Formula & Theory & Remark & Electron injection barrier [eV] \\
\hline
NbC (100)–1L SnS interface & ML-r2SCAN+rVV10 with HSE06 band edges & this method failed a lab check & 0.60 \\
NbC (100)–1L Bi2Se3 interface & ML-r2SCAN+rVV10 with HSE06 band edges & this method failed a lab check & -0.89 \\
monolayer BiOCl on Sn(101) & ML-r2SCAN+rVV10 with HSE06 band edges & this method failed a lab check & -0.25 \\
Au (110)–1L antimonene interface & ML-r2SCAN+rVV10 with HSE06 band edges & this method failed a lab check & 0.73 \\